ML-HSEsol predicts that B$_2$C$_2$Sr (I4/mcm) has a predicted E$_g$^dir of 1.36 eV. ML-r2SCAN+rVV10 shifted to the HSE06 gap gives C19H17ClO (P21) a double refraction for 589 nm light of 0.29.